Estimated by a model fitted to DFT

1. wurtzite ZnO, Zn monovacancy and the Ca-on-Zn substitution side by side: ML-predicted HSE06 (remark: shallow levels aren't counted) transition level above valence band (+1/0) 0.49 eV
2. zinc-blende InP, I on the P site paired with a P vacancy [+3]: ML-estimated r2SCAN energy barrier for diffusion (excluding formation) 2.47 eV
3. tetragonal SrTiO3, Te at a site normally held by O next to the F interstitial: ML-estimated HSE06 (remark: shallow levels aren't counted) +1/-1 level relative to the VBM 1.67 eV
4. rutile SnO2, complex of one Mg atom in place of a host Sn atom and the V_O defect at nearest-neighbour separation: ML-HSE06 binding energy (positive if they attract) (Mg_Sn(-2) + v_O(+2) → Mg_Sn–v_O(0)) 2.32 eV